# Approximate values from a learned model for possibly hypothetical materials (not first-principles results)

[ML-r²SCAN] Ru2B3 contact to AlGaN2(000-1): interfacial energy = 1.5 J m-2
[ML-r²SCAN] MoPt2Si3 contact to ZnSe(001): interfacial energy = 1.1 J m-2
[ML-r²SCAN] RhAs contact to AlN(0001): interfacial energy = 2.0 J m-2
[ML-r²SCAN] Pd3Pb contact to In2AsP(110): interfacial energy = 0.1 J m-2
[ML-r²SCAN] TiAl2 contact to InGaAs2(001): interfacial energy = 0.8 J m-2
[ML-r²SCAN] YIr2 contact to Si(001): interfacial energy = -0.2 J m-2
[ML-r²SCAN] ScZn contact to SiGe(001): interfacial energy = -0.3 J m-2
[ML-r²SCAN] TiH2 contact to AlAs(001): interfacial energy = 1.1 J m-2
[ML-r²SCAN] Ni3Si contact to BeTe(001): interfacial energy = 1.5 J m-2
[ML-r²SCAN] MgCu2 on Ge(111): interfacial energy = 0.5 J m-2
[ML-r²SCAN] TiRh3 on In2AsP(110): interfacial energy = 0.3 J m-2
[ML-r²SCAN] NiGe contact to O-terminated diamond(111): interfacial energy = -2.2 J m-2
[ML-r²SCAN] Mo2C contact to Si(111): interfacial energy = 1.2 J m-2
[ML-r²SCAN] Nb5Sb4 contact to AlAs(001): interfacial energy = 1.1 J m-2
[ML-r²SCAN] LaSi contact to GaN(0001): interfacial energy = 0.7 J m-2
[ML-r²SCAN] Hf contact to InAlP2(001): interfacial energy = -1.0 J m-2
[ML-r²SCAN] Cu3Se2 contact to GaSb(001): interfacial energy = 0.2 J m-2
[ML-r²SCAN] Ta3Sn contact to Si(001): interfacial energy = 0.7 J m-2
[ML-r²SCAN] Rh3Te2 on GaSb(001): interfacial energy = 0.2 J m-2
[ML-r²SCAN] Y3Ge5 contact to CdTe(001): interfacial energy = -0.3 J m-2
[ML-r²SCAN] YAu contact to 6H-SiC(0001): interfacial energy = 1.5 J m-2
[ML-r²SCAN] CrSi contact to AlGaN2(0001): interfacial energy = 1.9 J m-2
[ML-r²SCAN] PdGa on 6H-SiC(000-1): interfacial energy = 1.8 J m-2
[ML-r²SCAN] Li contact to AlN(0001): interfacial energy = 1.3 J m-2
[ML-r²SCAN] Eu contact to AlN(000-1): interfacial energy = 1.1 J m-2
[ML-r²SCAN] AuGa contact to Si(110), with S segregation: interfacial energy = 0.5 J m-2
[ML-r²SCAN] TaSn2 contact to SiGe(001): interfacial energy = 0.9 J m-2
[ML-r²SCAN] V4As3 contact to AlSb(001): interfacial energy = 1.1 J m-2
[ML-r²SCAN] TaTe2 contact to AlAs(110): interfacial energy = 0.9 J m-2
[ML-r²SCAN] Zr5Si3 contact to SiGe(110): interfacial energy = 0.8 J m-2
[ML-r²SCAN] VRh3 on SiGe(001): interfacial energy = -0.7 J m-2
[ML-r²SCAN] Ir2P on InP(110): interfacial energy = 0.8 J m-2